Machine-learning estimates, not calculations

Cu(110) on Ba3SiO5(110) | ML-estimated r²SCAN+rVV10 (remark: this method failed a lab check: work of separation) | work per unit area to separate the interface into two free surfaces: 1.2 J/m2
FeCo(110) on hexagonal CdS(11-20) | ML-estimated r²SCAN+rVV10 (remark: this method failed a lab check: work of separation) | work per unit area to separate the interface into two free surfaces: 1.7 J/m2
Ti2O(01-11) on PdGe(011) | ML-estimated r²SCAN+rVV10 | work per unit area to separate the interface into two free surfaces: 2.5 J/m2
Fm-3m TaC(100) on F-43m CdTe(110) | ML-estimated r²SCAN+rVV10 (remark: this method failed a lab check: work of separation) | work per unit area to separate the interface into two free surfaces: 0.7 J/m2
TiS3(001) on RuGe(100) | ML-estimated r²SCAN+rVV10 | work per unit area to separate the interface into two free surfaces: 1.2 J/m2
Mo(110) on Cs2Se3(010) | ML-estimated r²SCAN+rVV10 (remark: this method failed a lab check: work of separation) | work per unit area to separate the interface into two free surfaces: 1.6 J/m2
Ca(001)/SrHfO3(001) | ML-estimated r²SCAN+rVV10 (remark: this method failed a lab check: a work of adhesion's change between two substrates) | reversible work per unit area to separate the interface into two free surfaces: 1.2 J/m2
LaCd(111) on CuAl2(110) | ML-estimated r²SCAN+rVV10 | work per unit area to separate the interface into two free surfaces: 2.3 J/m2
Cu3Au(111) on MgSiN2(100) (β-NaFeO2 structure) | ML-estimated r²SCAN+rVV10 (remark: this method failed its lab check) | reversible work per unit area to separate the interface into two free surfaces: 1.7 J/m2
La2O2Te(101) on GdVO4(100) | ML-estimated r²SCAN+rVV10 | work per unit area to separate the interface into two free surfaces: 0.8 J/m2
Ta2C(01-11) on Ni3N(10-11) | ML-estimated r²SCAN+rVV10 | work per unit area to separate the interface into two free surfaces: 4.6 J/m2
TiSi2(111) (Fddd) on hexagonal CuAlO2(10-10) | ML-estimated r²SCAN+rVV10 (remark: this method failed a lab check: work of separation) | work per unit area to separate the interface into two free surfaces: 1.2 J/m2
LaPt2(110) on FePd(001) | ML-estimated r²SCAN+rVV10 | work per unit area to separate the interface into two free surfaces: 3.2 J/m2
Ta2N(10-10) on SiSe2(110) | ML-estimated r²SCAN+rVV10 (remark: this method failed a lab check: work of separation) | work per unit area to separate the interface into two free surfaces: 1.3 J/m2
Pt2Si3(10-10) on ZrAl3(001) | ML-estimated r²SCAN+rVV10 | work per unit area to separate the interface into two free surfaces: 2.6 J/m2
I4/mmm Gd2BiO2(103) on P63/mmc WB2(0001) | ML-estimated r²SCAN+rVV10 | work per unit area to separate the interface into two free surfaces: 2.8 J/m2